Estimates, from a fitted model

# ML-estimated fundamental gap [electron volts]; ML-estimated shear modulus [GPa]; ML-estimated volume per atom [Å³/atom]; ML-estimated melting temperature T_m [K]; ML-estimated ε_0
CoAgS2, 0.99 30.4 17.2 1300 12.8
NbMn2O2(NO4), 2.42 43.7 11.6 1300 20.1
K8Ce2Br18O53, 3.23 10.8 16.6 570 7.5
RbHgScSe3, 2.09 16.5 28 1200 16.7
AgAs0.85P0.15Se2, 1.44 14.5 23 760 34.1
Mn3Cd6Sn2O16, 1.84 62 11.3 1500 23.9
BaRu0.9Ir0.1O3, 0.26 44.8 13.8 1700 45.5
Na2Cu3(SeO3)4, 2.81 18.8 13.9 880 7.8
K3SbSe9Si3, 2.07 9.2 29 880 11.2
SrCdGeSe4, 2.45 17.7 28 1200 11.0
RbNaV2O6, 2.96 16.8 15.9 890 8.7
Ba4Sn0.97Pd0.03Mn3O12, 2.02 58 13.5 1800 23.1
Tl0.73Cu0.27S (I4/mcm), 0.90 15.4 24 820 24.0
Sr0.95Eu0.05S, 3.41 33.8 27 2400 10.2
AgFeTeO (Cc), 0.43 17.2 19.4 1100 16.5
Zn1.26Cd1.74P2, 0.93 28.0 21 1100 22.1